Estimates from a network trained on simulations for possibly hypothetical materials:

ML-r2SCAN run on Sc6Sn2O in Fm-3m finished: plasma energy = 2.23 eV